Estimated by a model fitted to DFT

- 4H-silicon carbide, Ga–vacancy complex (Ga_{C}–V_{C}): ML-predicted HSE06 hybrid DFT Eb for (Ga_{C}-V_{C})²⁺ formed from Ga_{C}⁰ + V_{C}²⁺ (> 0 is attractive) 1.42 eV
- hafnium oxide [Pca2₁, No. 29], B–Mg complex (B_{Hf}–Mg_{Hf}): surrogate HSE06 hybrid DFT Eb for (B_{Hf}-Mg_{Hf})⁵⁻ formed from B_{Hf}³⁻ + Mg_{Hf}²⁻ (> 0 is attractive) -0.51 eV